Estimates, from a fitted model

ML-estimated atomic volume [Å³]
La0.83Pb0.17MnO3: 12.15
Cu2H7O9VZn: 9.14
Bi3LiO14Y6: 14.76
Zr3Pd4Ge0.32Bi3.68: 22.0
trigonal O6PrTaTe (P-31c, trigonal): 14.48
AuCsS: 32.8
Ba3NaLa3P4S18: 24.8
AgH4C4SO6F3: 11.54
BiHf2Sb: 23.6
Ag8F6HN2O3Ru: 13.99
CaMn2PN (Cmcm): 14.82
CrTi4S8: 17.71
BBaKO3: 15.91
Sm1.96La0.04Co7B3: 12.09
Eu7Ir4O19: 12.83
LiSiBiS4: 22.1
BaH10C4O2F4 (P21/c): 9.99
Al2Br5Ho: 31.3
AsCl3H8O4S: 13.36
Ta6AsPb3Br3O18: 15.39
Au2Ge2Tm: 18.98
rhombohedral B3Ca3F4LiMg3O9 (R3m, rhombohedral): 11.03
Cl18I2Mn3NiRb6: 27.8
IrMgSm4: 27.9